Estimated by a model fitted to DFT

The (Cu(i)–As(Si)) defect complex in low quartz (silica) was studied in ML-estimated HSE06, where its E_bind (neutral defects, > 0 is attractive) equals 4.34 eV.
Within estimated HSE06, the (H(i)–Ca(B)) defect complex in cubic boron nitride (space group F-43m) (remark: shallow levels aren't counted) is found to have a (+/0) level's depth below the conduction band minimum of 5.43 eV.
Ga migration by the vacancy mechanism in TaC (space group Fm-3m) (rock-salt, on C's site, paired with a vacancy of C) was studied in ML-r2SCAN, where its migration barrier equals 5.84 eV.
The (H(i)–W(Al)) defect complex in α-aluminum oxide was studied in ML-predicted HSE06, where its E_bind ((W(Al)-H(i))^- from W(Al)^0 + H(i)^-, > 0 is attractive) equals 1.5 eV.
The (F(i)–Cl(i)) defect complex in c-silicon was studied in ML-HSE06, where its E_bind ((Cl(i)-F(i))^2+ from Cl(i)^+ + F(i)^+, > 0 is attractive) equals 0.17 eV.
Within ML-estimated HSE06, the (Ti(Hf)–K(Si)) defect complex in tetragonal hafnium silicate (space group I41/amd) is found to have an E_bind ((K(Si)-Ti(Hf))^3- from K(Si)^3- + Ti(Hf)^0, > 0 is attractive) of 1.19 eV.
Within ML-predicted HSE06, F on N's site next to interstitial Li in wurtzite GaN (space group P63mc) (remark: shallow levels aren't counted) is found to have a (3+/+) level relative to the valence band maximum of 1.96 eV.
Co migration by the interstitial mechanism in LiTaO3 (space group R3c) (rhombohedral, charge +2) was studied in surrogate r2SCAN, where its migration barrier equals 1.88 eV.
Within ML-predicted HSE06, the (Cu(i)–V(Zr)) defect complex in monoclinic zirconium dioxide is found to have an E_bind ((V(Zr)-Cu(i))^2- from V(Zr)^4- + Cu(i)^2+, > 0 is attractive) of 3.92 eV.
Within ML-HSE06, the (F(i)–Li(Ti)) defect complex in tetragonal STO (space group I4/mcm) (remark: shallow levels aren't counted) is found to have a (2-/4-) level relative to the valence band maximum of 1.37 eV.
Within estimated HSE06, the (Na(Ga)–Ge(In)) defect complex in CuAu-I ordered In0.5Ga0.5As (ordered alloy phase) is found to have an E_bind (p-type limit, EF = Ev, > 0 is attractive) of 0.49 eV.
Within estimated HSE06, the (Na(i)–W(Cu)) defect complex in cuprite copper(I) oxide is found to have an E_bind ((W(Cu)-Na(i))^0 from W(Cu)^- + Na(i)^+, > 0 is attractive) of 0.71 eV.
Within ML-HSE06, the (Te(O)–Ta(Hf)) defect complex in monoclinic hafnia (space group P21/c) is found to have an E_bind ((Ta(Hf)-Te(O))^+ from Ta(Hf)^+ + Te(O)^0, > 0 is attractive) of 0.4 eV.
Within ML-estimated HSE06, diffusion of interstitial hafnium in cubic scandia (space group Ia-3) (bixbyite, q = +2) is found to have a migration barrier of 2.29 eV.
Fe on Al's site next to Li on Al's site in wurtzite AlN (space group P63mc) was studied in surrogate HSE06 (remark: shallow levels aren't counted), where its (-/2-) level relative to the valence band maximum equals 1.94 eV.
Ti migration by the interstitial mechanism in CdTe (space group F-43m) (zinc-blende, charge +1) was studied in surrogate r2SCAN, where its migration barrier equals 1.05 eV.
Sr on Be's site next to W on Be's site in wurtzite BeO (space group P63mc) was studied in ML-HSE06, where its E_bind ((Sr(Be)-W(Be))^4- from Sr(Be)^2- + W(Be)^2-, > 0 is attractive) equals 0.62 eV.
Within surrogate HSE06, Li on Ge's site next to interstitial Cl in rutile GeO2 (space group P42/mnm) is found to have an E_bind ((Li(Ge)-Cl(i))^+ from Li(Ge)^0 + Cl(i)^+, > 0 is attractive) of 2.33 eV.
Within ML-HSE06, the (Ti(Ga)–O(As)) defect complex in zinc-blende gallium arsenide is found to have an E_bind ((O(As)-Ti(Ga))^- from O(As)^- + Ti(Ga)^0, > 0 is attractive) of 0.75 eV.
The (Ti(Ga)–Ti(Ga)) defect complex in zinc-blende gallium phosphide (space group F-43m) was studied in surrogate HSE06, where its E_bind ((Ti(Ga)-Ti(Ga))^0 from Ti(Ga)^0 + Ti(Ga)^0, > 0 is attractive) equals 0.23 eV.
Within ML-r2SCAN, diffusion of interstitial bismuth in rhombohedral LAO (space group R-3c) (rhombohedral, q = -1) is found to have a migration barrier of 0.97 eV.
Diffusion of interstitial arsenic in cubic zinc sulphide (space group F-43m) (zinc-blende, q = +1) was studied in estimated r2SCAN, where its migration barrier equals 0.77 eV.
Silicon-vacancy-assisted migration of silicon-site hafnium in cubic silicon carbide (space group F-43m) (3C, q = -1) was studied in ML-predicted r2SCAN, where its migration barrier equals 4.12 eV.
Within ML-predicted HSE06, the (V(O)–W(Ga)) defect complex in beta-gallium(III) oxide is found to have an E_bind (n-type limit, EF = Ec, > 0 is attractive) of 0.46 eV.